Predictions of a model fitted to DFT for known or invented materials.

YZn2 (P63/mmc) was studied in ML-DFT (r2SCAN) (remark: without LO-TO splitting), where its top optical phonon equals 208 cm⁻¹. Within ML-DFT (r2SCAN), LaLu₁₅O₅₆Zr₁₆ (C2, #5) (remark: without LO-TO splitting) is found to have a top optical phonon of 713 cm⁻¹. Within ML-DFT (r2SCAN), Cs₄O₉Re₂ (P1, #1) (remark: without LO-TO splitting) is found to have a top optical phonon of 946 cm⁻¹. HfIn₂La₃MgPt₂ (P1, #1) was studied in ML-DFT (r2SCAN) (remark: without LO-TO splitting), where its top optical phonon equals 201 cm⁻¹. MnO₃Si (P1̄, #2) was studied in ML-r2SCAN+U (remark: without LO-TO splitting), where its top optical phonon equals 1063 cm⁻¹. Cl₂CuH₄N₄O₄Si₁₀ (P1̄, #2) was studied in ML-r2SCAN+rVV10 (remark: without LO-TO splitting), where its top optical phonon equals 2461 cm⁻¹. Within ML-DFT (r2SCAN), Na2HgO2 (I4/mmm) (remark: without LO-TO splitting) is found to have a top optical phonon of 630 cm⁻¹. Within ML-r2SCAN+rVV10, Ra2SrTe3 (Immm) (remark: without LO-TO splitting) is found to have a top optical phonon of 117 cm⁻¹. Ba₂CsCu₃PS₇ (Pnma, #62) was studied in ML-r2SCAN+rVV10 (remark: without LO-TO splitting), where its top optical phonon equals 550 cm⁻¹. TlGaS3 (P21/c) was studied in ML-DFT (r2SCAN) (remark: without LO-TO splitting), where its top optical phonon equals 415 cm⁻¹. Within ML-r2SCAN+U, BGe₃O₅ (Pbam, #55) (remark: without LO-TO splitting) is found to have a top optical phonon of 1434 cm⁻¹. CrGa₂MgO₆ (P1, #1) was studied in ML-r2SCAN+U (remark: without LO-TO splitting), where its top optical phonon equals 708 cm⁻¹. Hg₇In₂O₂₇S₆Sn (R3̄, #148) was studied in ML-r2SCANh (remark: without LO-TO splitting), where its top optical phonon equals 1207 cm⁻¹. Within ML-hybrid DFT (HSE06), Ba₈In₈O₁₉ (Cm, #8) (remark: without LO-TO splitting) is found to have a top optical phonon of 671 cm⁻¹. Within ML-DFT (r2SCAN), CoORaS (Cmcm, #63) (remark: without LO-TO splitting) is found to have a top optical phonon of 566 cm⁻¹. Within ML-r2SCAN+rVV10, Br₂Zn (Pnna, #52) (remark: without LO-TO splitting) is found to have a top optical phonon of 247 cm⁻¹. Al₁₀Fe₄Sc₂Sr (P6₃/mmc, #194) was studied in ML-DFT (r2SCAN) (remark: without LO-TO splitting), where its top optical phonon equals 410 cm⁻¹. Within ML-DFT (r2SCAN), La3Y2B3O12 (P63/mmc) (remark: without LO-TO splitting) is found to have a top optical phonon of 1237 cm⁻¹. Within ML-r2SCANh, Cu2HgSnS4 (I-42m) (remark: without LO-TO splitting) is found to have a top optical phonon of 346 cm⁻¹. Bi₂O₄Sr (C2/m, #12) was studied in ML-r2SCAN+U (remark: without LO-TO splitting), where its top optical phonon equals 613 cm⁻¹. Al₂F₁₂LiNaS₂ (P3̄1c, #163) was studied in ML-DFT (r2SCAN) (remark: without LO-TO splitting), where its top optical phonon equals 816 cm⁻¹. Within ML-DFT (r2SCAN), HfO₅Y₂ (Pnma, #62) (remark: without LO-TO splitting) is found to have a top optical phonon of 745 cm⁻¹. As₄Au₃Ba₂LaSb (P1̄, #2) was studied in ML-r2SCAN+rVV10 (remark: without LO-TO splitting), where its top optical phonon equals 210 cm⁻¹. Th3AsSe4I (P63mc) was studied in ML-r2SCAN+rVV10 (remark: without LO-TO splitting), where its top optical phonon equals 222 cm⁻¹. Within ML-r2SCAN+rVV10, Bi₁₄S₈Se₁₃ (Cm, #8) (remark: without LO-TO splitting) is found to have a top optical phonon of 261 cm⁻¹. AsBaMg₂Sb (P3m1, #156) was studied in ML-r2SCAN+rVV10 (remark: without LO-TO splitting), where its top optical phonon equals 252 cm⁻¹. SrMnAg2Se2S2 (Cm) was studied in ML-DFT (r2SCAN) (remark: without LO-TO splitting), where its top optical phonon equals 332 cm⁻¹. Ge₂InNO₈ (Cmmm, #65) was studied in ML-DFT (r2SCAN) (remark: without LO-TO splitting), where its top optical phonon equals 998 cm⁻¹. CsCa3Se7 (C2/m) was studied in ML-DFT (r2SCAN) (remark: without LO-TO splitting), where its top optical phonon equals 271 cm⁻¹. Within ML-r2SCAN+rVV10, LaP₂Se₈Tl (P3̄, #147) (remark: without LO-TO splitting) is found to have a top optical phonon of 457 cm⁻¹. Within ML-DFT (r2SCAN), HfO₄Ti (I4₁/a, #88) (remark: without LO-TO splitting) is found to have a top optical phonon of 779 cm⁻¹. AgGaGeSe₄ (I4̄, #82) was studied in ML-r2SCAN+rVV10 (remark: without LO-TO splitting), where its top optical phonon equals 282 cm⁻¹.